Estimated by a model fitted to DFT

Q: What does ML-predicted r2SCAN+rVV10 give for the SrCO3(001) (Pnma)/InGa3N4(010) (Cm) [wurtzite (11-20)] interface?
A: The work of separation is 1 J/m².

Task: estimate the ML-predicted r2SCAN+rVV10 result for the MoB2(01-12) (R-3m)/MoGe2(001) (Pnma) interface.
Answer: work of separation 3.4 J/m²

Task: estimate the ML-predicted r2SCAN+rVV10 result for the AlTi4N3(0001) (P63/mmc)/Sb2Te2Se(0001) (R-3m) interface (remark: this method failed a lab check: work of separation).
Answer: work of separation 2.4 J/m²

Task: estimate the ML-predicted r2SCAN+rVV10 result for the Co(111) (Fm-3m)/Sr2NI(10-14) (R-3m) interface (remark: this method failed a lab check: work of separation).
Answer: work of separation 0.9 J/m²

Task: estimate the ML-predicted r2SCAN+rVV10 result for Pm-3m Ni3Ge(111) on P-3m1 CaMg2As2(0001) (remark: this method failed a lab check: work of separation).
Answer: work of separation 1.5 J/m²

Q: What does ML-predicted r2SCAN+rVV10 give for Fm-3m NaCl(100) on Pa-3 RuS2(100)?
A: The work of separation is 0.6 J/m².

Q: What does ML-predicted r2SCAN+rVV10 give for the LaCuOS(001) (P4/nmm)/BaH2(100) (Pnma) interface?
A: The work of separation is 1.6 J/m².

Task: estimate the ML-predicted r2SCAN+rVV10 result for the NiAl(111) (Pm-3m)/Ti3SiC2(0001) (P63/mmc) interface.
Answer: work of separation 4.4 J/m²

Q: What does ML-predicted r2SCAN+rVV10 give for the LaSn3(100) (Pm-3m)/K2PtCl6(110) (Fm-3m) interface (remark: this method failed a lab check: work of separation)?
A: The work of separation is 1.6 J/m².

Task: estimate the ML-predicted r2SCAN+rVV10 result for the NbAu2(10-10) (P6/mmm)/Bi2O2Te(112) (I4/mmm) interface (remark: this method failed a lab check: work of separation).
Answer: work of separation 3 J/m²

Q: What does ML-predicted r2SCAN+rVV10 give for Im-3m Nb(110) on C2/c Y2SiO5(20-1) (remark: this method failed a lab check: work of separation)?
A: The work of separation is 1.7 J/m².

Task: estimate the ML-predicted r2SCAN+rVV10 result for the Pd(100) (Fm-3m)/SnO2(101) (P42/mnm) interface (remark: this method failed a lab check: work of separation).
Answer: work of separation 1.9 J/m²

Task: estimate the ML-predicted r2SCAN+rVV10 result for the Ti3Ge(101) (I-4)/InF3(01-12) (R-3c) interface (remark: this method failed a lab check: work of separation).
Answer: work of separation 3 J/m²

Task: estimate the ML-predicted r2SCAN+rVV10 result for the Rb2PbCl6(110) (Fm-3m)/AlAs(110) (F-43m) interface.
Answer: work of separation 1.1 J/m²

Task: estimate the ML-predicted r2SCAN+rVV10 result for the CdGeAs2(100) (I-42d)/AgIn5Se8(001) (P-42m) interface.
Answer: work of separation 0.4 J/m²

Q: What does ML-predicted r2SCAN+rVV10 give for the Nb3Au(110) (Pm-3n)/V2C(110) (Pbcn) interface?
A: The work of separation is 5.7 J/m².

Q: What does ML-predicted r2SCAN+rVV10 give for the CoPt(100) (P4/mmm)/YB4(110) (P4/mbm) interface?
A: The work of separation is 4.2 J/m².

Q: What does ML-predicted r2SCAN+rVV10 give for the KSmS2(0001) (R-3m)/Ge2Sb2Te5(0001) (P-3m1) interface?
A: The work of separation is 0.2 J/m².

Task: estimate the ML-predicted r2SCAN+rVV10 result for a TiAl(101) coating on B-terminated HfB2(0001) (remark: this method has passed no lab check, and failed one on pairs that react).
Answer: work of separation 5.3 J/m²

Q: What does ML-predicted r2SCAN+rVV10 give for the TiSb2(110) (I4/mcm)/NbIr(101) (P4/mmm) interface?
A: The work of separation is 3 J/m².

Q: What does ML-predicted r2SCAN+rVV10 give for the TaC(100) (Fm-3m)/Ta4N5(001) (I4/m) interface?
A: The work of separation is 3.6 J/m².

Q: What does ML-predicted r2SCAN+rVV10 give for the AgGaSe2(101) (I-42d)/KGa3(112) (I-4m2) interface?
A: The work of separation is 0.8 J/m².

Task: estimate the ML-predicted r2SCAN+rVV10 result for Pmc21 InGaN2(010) [wurtzite (10-10)] on Cmc21 Zn2PN3(100).
Answer: work of separation 1.7 J/m²

Q: What does ML-predicted r2SCAN+rVV10 give for the SnF4(001) (I4/mmm)/NaBr(110) (Fm-3m) interface?
A: The work of separation is 0.3 J/m².

Q: What does ML-predicted r2SCAN+rVV10 give for P-43m Cu3VS4(100) on F-43m GaP(100)?
A: The work of separation is 1.2 J/m².

Task: estimate the ML-predicted r2SCAN+rVV10 result for the ScAl3(111) (Pm-3m)/ZnTiO3(0001) (R-3) interface (remark: this method failed a lab check: work of separation).
Answer: work of separation 1.5 J/m²

Q: What does ML-predicted r2SCAN+rVV10 give for the Nb2Se(100) (C2/m)/Pd3Sn(110) (Pm-3m) interface?
A: The work of separation is 2.4 J/m².

Q: What does ML-predicted r2SCAN+rVV10 give for the Pt2Si(101) (I4/mmm)/C(110) (Fd-3m) interface (remark: this method failed a lab check: work of separation)?
A: The work of separation is 3.6 J/m².

Task: estimate the ML-predicted r2SCAN+rVV10 result for the LaMg3(110) (Fm-3m)/Ba3W2O9(01-12) (R-3c) interface (remark: this method failed a lab check: work of separation).
Answer: work of separation 1 J/m²

Task: estimate the ML-predicted r2SCAN+rVV10 result for the TiO(20-1) (C2/m)/NdTe(100) (Fm-3m) interface.
Answer: work of separation 1.4 J/m²

Task: estimate the ML-predicted r2SCAN+rVV10 result for Ca(111) on TaSi2(10−11) (C40 structure) (remark: this method has passed no lab check, and failed one on pairs that react).
Answer: work of separation 2.1 J/m²

Task: estimate the ML-predicted r2SCAN+rVV10 result for the LaRh2(100) (Fd-3m)/Cu2ZnGeSe4(001) (I-42m) interface (remark: this method failed a lab check: work of separation).
Answer: work of separation 2.2 J/m²